Surrogate-model predictions

We ran ML-HSE06 on the B_Si-Sb_Si pair in α-quartz SiO2 and found that its binding energy (positive if they attract) (Fermi level at the conduction band's bottom) is -0.25 eV.
We ran ML-predicted HSE06 on Si on the O sublattice paired with the Ga_Zr substitutional defect at nearest-neighbour distance in baddeleyite (ZrO2) and found that its pair binding energy at total charge +1 is 2.55 eV.
We ran ML-predicted HSE06 on As on N's site next to C on Si's site in beta-Si3N4 and found that its charge-conserving binding energy for As_N(0) + C_Si(0) → As_N–C_Si(0) is 2.06 eV.
When Y on Al's site next to interstitial Na in wurtzite AlN is calculated with ML-estimated HSE06, the binding energy (positive if they attract) (between neutral defects) is 0.35 eV.
When a complex of iron replacing an indium atom and tellurium in place of one oxygen atom in bixbyite In2O3 is calculated with surrogate HSE06 (remark: shallow levels aren't counted), the transition level above valence band (0/-1) is 2.38 eV.
We ran estimated HSE06 on a B_C substitution paired with a Mg_Si substitution in 4H-SiC (P63mc) (remark: shallow levels aren't counted) and found that its transition level above valence band (-1/-2) is 1.76 eV.
We ran ML-predicted HSE06 on the nearest-neighbour configuration of Cu on the Hf sublattice and substitutional Sn on the Hf site in monoclinic HfO2 (P21/c) and found that its fixed-charge binding energy for Cu_Hf(+1) + Sn_Hf(0) → Cu_Hf–Sn_Hf(+1) is 0.19 eV.
We ran ML-predicted HSE06 on the Ca_Ge-O_Ge complex in quartz-type GeO2 (remark: shallow levels aren't counted) and found that its ε(0/-1) referenced to the valence band edge is 2.46 eV.
We ran surrogate HSE06 on Li in place of one Al atom paired with a vacant O site in α-Al2O3 (R-3c) (remark: shallow levels aren't counted) and found that its thermodynamic charge transition level (0/-1) from the valence band is 4.63 eV.
When interstitial Cr and the Cd_Si substitutional defect side by side in silicon is calculated with ML-predicted HSE06, the neutral complex dissociation energy is 1.97 eV.
When a H interstitial beside Au in place of one C atom in C (Fd-3m) is calculated with ML-HSE06, the energy gain upon Au_C(-1) + H_i(0) → Au_C–H_i(-1) is 2.89 eV.
When P on the O sublattice as a nearest neighbour of one Te atom in place of a host O atom in β-Ga2O3 is calculated with ML-predicted HSE06 (remark: shallow levels aren't counted), the ε(+5/+3) referenced to the valence band edge is 1.23 eV.